Estimated by a model fitted to DFT

According to surrogate DFT-HSE06, a defect pair of Nb substituting for Al and Zn substituting for Al in sapphire (aluminum(III) oxide) has a complex binding energy for Nb_Al^+1 + Zn_Al^-1 -> (Nb_Al–Zn_Al)^0 (> 0 is attractive) of 0.64 eV.
According to surrogate DFT-HSE06, a defect pair of S substituting for Si and S substituting for Si in 4H-carborundum has a complex binding energy for S_Si^+1 + S_Si^+2 -> (S_Si–S_Si)^+3 (> 0 is attractive) of -0.58 eV.
According to ML-predicted DFT-HSE06, a defect pair of Zn substituting for Si and N in an interstitial position in low quartz (silicon(IV) oxide) has a complex binding energy for Zn_Si^0 + N_i^+1 -> (Zn_Si–N_i)^+1 (> 0 is attractive) of 3.23 eV.
At the ML-estimated DFT-HSE06 level, F on O's site next to interstitial Cr in monoclinic HfO2 in P21/c shows a complex binding energy for F_O^+1 + Cr_i^+2 -> (F_O–Cr_i)^+3 (> 0 is attractive) of -0.41 eV.
At the ML-estimated DFT-HSE06 level, a defect pair of F substituting for O and Hf substituting for Sn in rutile tin(IV) oxide in P42/mnm shows a complex binding energy for EF = Ev + Eg/2 (> 0 is attractive) of 0.15 eV.
According to ML-predicted DFT-HSE06, Fe on Al's site next to Mg on Al's site in wurtzite AlN in P63mc has a complex binding energy for neutral defects (> 0 is attractive) of 0.5 eV.
According to surrogate DFT-HSE06, a defect pair of Al substituting for Zr and I substituting for O in m-zirconium(IV) oxide has a complex binding energy for EF = Ev + Eg/2 (> 0 is attractive) of 1.77 eV.
According to ML-DFT-HSE06, a defect pair of Al substituting for Ga and In substituting for Ga in gallium monoarsenide has a complex binding energy for Al_Ga^0 + In_Ga^0 -> (Al_Ga–In_Ga)^0 (> 0 is attractive) of -0.01 eV.
According to ML-estimated DFT-HSE06, a defect pair of a substitutional S dopant and Na in an interstitial position in carbon in Fd-3m has a complex binding energy for S_C^+1 + Na_i^+1 -> (S_C–Na_i)^+2 (> 0 is attractive) of -0.73 eV.
At the ML-estimated DFT-HSE06 level, a defect pair of B substituting for Cd and Ni in an interstitial position in cadmium(II) telluride shows a complex binding energy for B_Cd^+1 + Ni_i^+2 -> (B_Cd–Ni_i)^+3 (> 0 is attractive) of -0.46 eV.
According to estimated DFT-HSE06, a defect pair of a substitutional Ti dopant and Fe in an interstitial position in elemental silicon has a complex binding energy for Ti_Si^0 + Fe_i^0 -> (Ti_Si–Fe_i)^0 (> 0 is attractive) of 0.26 eV.
According to surrogate DFT-HSE06, Ge on Ti's site next to Sc on Ti's site in anatase TiO2 in I41/amd has a complex binding energy for neutral defects (> 0 is attractive) of 0.08 eV.